Estimates, from a fitted model

For each compound: ML-estimated highest optical phonon frequency [cm⁻¹]; ML-estimated enthalpy of formation from the elements [eV/atom]; ML-estimated atomic volume [Å^3]; ML-estimated incompressibility [gigapascals]
Ca3P3N7 is 1206 -1.18 12.1 129
Hf0.02Zr0.98SiO4 is 1006 -3.53 10.9 231
Ru6Fe4SO16 is 791 -1.33 10.5 191
KPr4TiPO11 is 951 -3.42 14.3 113
RuRb2Br6 is 238 -1.19 32 14.0
ZrNF is 678 -2.80 12.4 167
NiK2C2 is 1816 0.02 22 33.3
ErCuSe2 is 208 -1.37 23 59
Cl2O3 [P2_1/c] is 1024 0.01 17.4 12.3
CdNd2MnTe6 is 188 -1.05 30 46.7
LaLi0.03Na0.97O8W2 is 927 -2.66 13.6 87
OsNiTl4 is 200 0.20 21 66
FeSr2SeS6 is 438 -1.20 23 43.1
La3SiPd2 is 255 -0.86 25 69
Yb2BaO4 is 596 -3.55 15.0 119
Mo2Cs5Cl13 is 357 -1.77 31 12.6
Mo0.4W0.6C [P-6m2] is 681 -0.23 10.3 389
NiGeO3 is 744 -1.72 9.8 203
Y3Si6N11 is 1094 -1.51 11.8 165
PbZnY2O6 is 617 -2.63 12.8 155
BaCo2 [I4/mmm] is 244 0.15 21 52
TbIn0.6Y0.4O3 is 623 -3.30 14.5 152
ZnMnLa2O6 [R-3] is 664 -2.91 11.8 160
BO0.39N0.61 [P6_3/mmc] is 1577 -1.71 9.9 51